Surrogate-model predictions for known or invented materials (not first-principles results)

[ML-DD-RSH-CAM] Na2Cr3AuS6 (space group Imm2), vacancy on the Na sublattice (V_Na) (remark: further charges may be stable): ε(+1/0) − E_v = 0.12 eV
[ML-r²SCAN with HSE06 band edges] AgGe2PS4 (space group Pmn2_1), Cl replacing S (Cl_S) (remark: further charges may be stable): ε(+1/0) − E_v = 1.09 eV
[ML-r²SCAN with HSE06 band edges] orthorhombic Zr2WO4(PO4)2, N replacing O (N_O) (remark: further charges may be stable): ε(+1/0) − E_v = 1.16 eV
[ML-r²SCAN+rVV10 with HSE06 band edges] Te2Se (space group P6_3mc), Ca replacing Se (Ca_Se) (remark: further charges may be stable): ε(+1/0) − E_v = 0.58 eV
[ML-HSE06 hybrid DFT] kesterite Ag2CdSnS4, In replacing Cd (In_Cd) (remark: further charges may be stable): ε(+1/0) − E_v = 1.42 eV
[ML-HSE06 hybrid DFT] CdZn3Se4 (space group P-4m2), Tb on Cd's site (remark: further charges may be stable; 4f levels left out): ε(+1/0) − E_v = 2.10 eV
[ML-r²SCAN+rVV10 with HSE06 band edges] Cs3TeSe (space group P-6), interstitial Cs (remark: further charges may be stable): ε(+1/0) − E_v = 1.63 eV
[ML-r²SCAN+rVV10 with HSE06 band edges] Cu2HgSiTe3Se (space group Cm), Dy on Cu's site (remark: further charges may be stable; 4f levels left out): ε(+1/0) − E_v = 0.67 eV
[ML-r²SCAN with HSE06 band edges] SrInTaO5 (space group C2/c), vacancy on the O sublattice (V_O) (remark: further charges may be stable): ε(+1/0) − E_v = 3.20 eV
[ML-r²SCAN with HSE06 band edges] GaF3 (space group R-3c), interstitial F (remark: further charges may be stable): ε(+1/0) − E_v = 1.50 eV
[ML-r²SCAN with HSE06 band edges] Sr2Si (space group Pnma), Y replacing Sr (Y_Sr) (remark: further charges may be stable): ε(+1/0) − E_v = 0.81 eV
[ML-HSE06 hybrid DFT] Sr3Zr2O7 (space group I4/mmm), N replacing O (N_O) (remark: further charges may be stable): ε(+1/0) − E_v = 1.75 eV
[ML-r²SCAN with HSE06 band edges] ZrSiO4 (space group I4_1/a), Nb replacing Zr (Nb_Zr) (remark: further charges may be stable): ε(+1/0) − E_v = 3.32 eV
[ML-HSE06 hybrid DFT] CdZr3Se3S4 (space group R-3), Nb replacing Zr (Nb_Zr) (remark: further charges may be stable): ε(+1/0) − E_v = 0.96 eV
[ML-HSE06 hybrid DFT] schafarzikite-type MgSb2O4, Ho replacing Mg (Ho_Mg) (remark: further charges may be stable; 4f levels left out): ε(+1/0) − E_v = 3.24 eV
[ML-r²SCAN with HSE06 band edges] Ga2Si2O7 (space group P2_1/c), Li replacing Ga (Li_Ga) (remark: further charges may be stable): ε(+1/0) − E_v = 1.02 eV
[ML-HSE06 hybrid DFT] CaB4S7 (space group Pmn2_1), Fe replacing Ca (Fe_Ca) (remark: further charges may be stable): ε(+1/0) − E_v = 0.21 eV
[ML-DD-RSH-CAM] Ag2MgGeO4 (space group I-4), F on O's site (remark: further charges may be stable): ε(+1/0) − E_v = 3.06 eV
[ML-HSE06 hybrid DFT] TiO2 (space group P4_2/mnm), H at an interstitial site (H_i) (remark: further charges may be stable): ε(+1/0) − E_v = 3.25 eV
[ML-HSE06 hybrid DFT] Li2GaBO4 (space group I-4), Li vacancy (remark: further charges may be stable): ε(+1/0) − E_v = 0.42 eV
[ML-r²SCAN with HSE06 band edges] Y2O2Se (space group P-3m1), Y self-interstitial (Y_i) (remark: further charges may be stable): ε(+1/0) − E_v = 2.84 eV
[ML-HSE06 hybrid DFT] Cu2BeSiSe4 (space group I-4), Si-on-Se antisite (Si_Se) (remark: further charges may be stable): ε(+1/0) − E_v = 0.23 eV
[ML-HSE06 hybrid DFT] SrCa4O5 (space group C2/m), F replacing O (F_O) (remark: further charges may be stable): ε(+1/0) − E_v = 5.21 eV
[ML-HSE06 hybrid DFT] CuSbSe2 (space group Pnma), Cr replacing Cu (Cr_Cu) (remark: further charges may be stable): ε(+1/0) − E_v = 0.64 eV
[ML-r²SCAN+rVV10 with HSE06 band edges] CsPS4 (space group C222_1), Cl replacing S (Cl_S) (remark: further charges may be stable): ε(+1/0) − E_v = 1.26 eV
[ML-HSE06 hybrid DFT] VMgAgO₄ (space group Pnma), samarium at the silver position (remark: further charges may be stable; 4f levels left out): ε(+1/0) − E_v = 2.84 eV
[ML-r²SCAN with HSE06 band edges] C13H20N2O5 (space group C2/c), C self-interstitial (C_i) (remark: further charges may be stable): ε(+1/0) − E_v = 1.88 eV
[ML-DD-RSH-CAM] MgSb4 (space group P4_12_12), Si replacing Sb (Si_Sb) (remark: further charges may be stable): ε(+1/0) − E_v = 0.17 eV
[ML-r²SCAN with HSE06 band edges] BaGe4O9 (space group Pmmn), interstitial H (remark: further charges may be stable): ε(+1/0) − E_v = 4.36 eV
[ML-DD-RSH-CAM] Ba2AgSb (space group Fm-3m), Se on Sb's site (remark: further charges may be stable): ε(+1/0) − E_v = 0.35 eV
[ML-r²SCAN+rVV10 with HSE06 band edges] BaYCuTe3 (space group Cmcm), La replacing Ba (La_Ba) (remark: further charges may be stable): ε(+1/0) − E_v = 1.11 eV
[ML-DD-RSH-CAM] K2NaUTe4 (space group P2/m), vacancy on the Te sublattice (V_Te) (remark: further charges may be stable): ε(+1/0) − E_v = 1.23 eV